{"formula": "film of crystalline TaTi on amorphous HfO2, with 2 O/nm² at the interface", "xc": "ML-DFT-r2SCAN", "remark": "a learned potential made the glass; this method failed a lab check", "metal gate effective work function [eV]": 3.71}
{"formula": "Al3Si on amorphous HfO2", "xc": "ML-DFT-r2SCAN", "remark": "a learned potential made the glass; this method failed a lab check", "metal gate effective work function [eV]": 3.48}
{"formula": "film of crystalline IrV on amorphous SiO2", "xc": "ML-DFT-r2SCAN", "remark": "a learned potential made the glass; this method failed a lab check", "metal gate effective work function [eV]": 4.49}
{"formula": "film of Ta3Al on amorphous HfSiO4", "xc": "ML-DFT-r2SCAN", "remark": "a learned potential made the glass; this method failed a lab check", "metal gate effective work function [eV]": 4.06}